Predictions of a model fitted to DFT for materials that may not exist (not calculations)

When I4/m Ga2Te5(121) on P21/m Bi2In4S9(001) is calculated with ML-r²SCAN+rVV10 with HSE06 band edges, the valence band offset of Ga2Te5 with respect to Bi2In4S9 is 0.93 eV.
We ran ML-r²SCAN+U and PBEsol+U on Ba2MnO4 [I4/mmm] and found that its static k value is 28.5.
We ran ML-DFT-HSE06 on the (010) surface of In3PTe2S [Pmn21] (from the bulk band edges) and found that its valence band maximum below the vacuum level is 5.59 eV.
When amorphous Ti0.8La0.2O1.63N0.18 on GaN is calculated with ML-r²SCAN with hybrid band edges (remark: a learned potential made the glass; this method failed a lab check), the conduction band offset of Ti0.8La0.2O1.63N0.18 with respect to GaN is 0.64 eV.
We ran ML-DFT-r2SCAN on the (100) face of Ga3Be3As2N3 [F-43m, No. 216] (from the bulk band edges) and found that its valence band maximum below the vacuum level is 4.44 eV.
We ran ML-HSE06+SOC on the Al0.75In0.25N/Ga0.9375In0.0625N interface, coherently strained to (0001)-oriented GaN (remark: this method failed a lab check) and found that its conduction band offset of In0.0625Ga0.9375N with respect to In0.25Al0.75N is -0.25 eV.
We ran ML-r²SCAN+rVV10 with HSE06 band edges on CdSe(110) [F-43m] with a TaSi2(10-10) [P6422] overlayer (remark: this method failed a lab check) and found that its n-type Schottky barrier is -0.08 eV.
We ran ML-DFT-r2SCAN on Pt3Cu on top of a-ZrO2, with 2 interfacial O atoms per nm² (remark: a learned potential made the glass; this method failed a lab check) and found that its effective work function (EWF) is 5.35 eV.
We ran ML-DFT-r2SCAN on Au2BaF8 [I422, No. 97] (remark: without LO-TO splitting) and found that its highest optical phonon frequency at Γ is 602 cm-1.
When the (010) face of Mg2AsN3 [Cmc21, No. 36] (from the bulk band edges) is calculated with ML-DFT-HSE06, the valence band maximum below the vacuum level is 5.93 eV.
We ran ML-r²SCAN+rVV10 on WO3–HfO2–TiO2 glass (58 mol% WO3, 22 mol% HfO2, 20 mol% TiO2) (remark: a learned potential made the glass) and found that its volumetric mass density is 5.79 g/cm^3.
When a Fe vacancy in Fe2Zn3SiS8 [P-4, No. 81] is calculated with ML-r²SCAN+rVV10 with HSE06 band edges (remark: further charges may be stable), the (1+/0) level relative to the valence band maximum is 0.68 eV.
When Pr3Si2O7Cl3 [P21, No. 4] is calculated with ML-PBE0 (remark: without LO-TO splitting), the highest optical phonon frequency at Γ is 1066 cm-1.
We ran ML-DFT-r2SCAN on Rh8Ni4Al3Mg9 [P4/mmm, No. 123] and found that its bulk modulus K is 127 GPa.
When Ir25Ni2Co3Al30 [P42mc, No. 105] is calculated with ML-DFT-r2SCAN, the predicted band gap is 0.00 eV.
When the (201) face of Ga2GeTe4Se12 [Cmm2, No. 35] (from the bulk band edges) is calculated with ML-r²SCAN+rVV10, the valence band maximum below the vacuum level is 5.51 eV.
We ran ML-DFT-HSE06 on AlCuNiHf [P-6m2, No. 187] and found that its predicted band gap is 0.00 eV.
We ran ML-DFT-r2SCAN on Au5Ni10ScLa2 [P63mc, No. 186] and found that its electron-phonon resistivity at 300 K is 43.3 micro-ohm cm.
We ran ML-r²SCAN+rVV10 with HSE06 band edges on MoTe2(0001) [P63/mmc] with a Ti(10-11) [P63/mmc] overlayer (remark: this method failed a lab check) and found that its n-type Schottky barrier is 0.45 eV.
We ran ML-r²SCAN+rVV10 with HSE06 band edges on a S vacancy in Zn3MgS4 [I4/mmm, No. 139] (remark: further charges may be stable) and found that its (0/1-) level relative to the valence band maximum is 1.89 eV.
When the (011) face of CrCuFrTe3 [P21/m, No. 11] is calculated with ML-r²SCAN+rVV10, the electron work function is 4.03 eV.
When In6SbAsS6 [Pbam, No. 55] is calculated with ML-r²SCANh (remark: without LO-TO splitting), the highest optical phonon frequency at Γ is 328 cm-1.
When Na3AgO2(011) [Ibam] deposited on BAs(110) [F-43m] is calculated with ML-r²SCAN+rVV10 with HSE06 band edges, the valence band offset of Na3AgO2 with respect to BAs is -0.25 eV.
We ran ML-DFT-r2SCAN on CrCa3C3 [Cmcm, No. 63] (remark: without LO-TO splitting) and found that its highest optical phonon frequency at Γ is 952 cm-1.
We ran ML-r²SCAN+rVV10 on Sn2CaBaSb4 [Pm, No. 6] and found that its predicted band gap is 0.00 eV.
We ran ML-r²SCAN+rVV10 with HSE06 band edges on Pr at the Zn position in Zn2TeSe [P3m1, No. 156] (remark: further charges may be stable; 4f levels left out) and found that its (1+/0) level relative to the valence band maximum is 1.41 eV.
We ran ML-r²SCAN+U on CaLaTi2O6 [P2] (remark: without LO-TO splitting) and found that its highest optical phonon frequency at Γ is 724 cm-1.
We ran ML-r²SCAN+rVV10 with HSE06 band edges on 1L-GaSe/IrO2(110) (remark: this method failed a lab check) and found that its n-type Schottky barrier is 2.25 eV.
When Tl(0001) in contact with Zr-terminated CaZrO3(010) (orthorhombic perovskite type) is calculated with ML-r²SCAN+rVV10 (remark: this method failed a lab check), the interfacial work of separation is 0.61 J m⁻².
We ran ML-DFT-r2SCAN on AgRuScP [P4/nmm, No. 129] and found that its unscreened plasma frequency is 4.05 eV.
We ran ML-r²SCAN+rVV10 on Tl(0001) in contact with BaO(001) (rock salt type) (remark: this method failed a lab check) and found that its interfacial work of separation is 0.53 J m⁻².
We ran ML-DFT-r2SCAN on B3SiCN3 [Imm2] (remark: without LO-TO splitting) and found that its highest optical phonon frequency at Γ is 1135 cm-1.